Machine-learning estimates, not calculations

Compound & Method & Remark & Ideal work of separation [J/m2] \\
\hline
Fm-3m Cu(100) on Fddd RuGa2(111) & ML-estimated r2SCAN+rVV10 & this method failed a lab check: work of separation & 2.86 \\
LaPt$_{2}$ (111) covered by Pt$_{3}$Si (110) & ML-estimated r2SCAN+rVV10 & - & 3.61 \\
RbLaO$_{2}$ (0001) covered by tin monosulfide (100) & ML-estimated r2SCAN+rVV10 & - & 0.22 \\
tantalum digermanide (0001) covered by ThRh$_{3}$ (100) & ML-estimated r2SCAN+rVV10 & - & 4.54 \\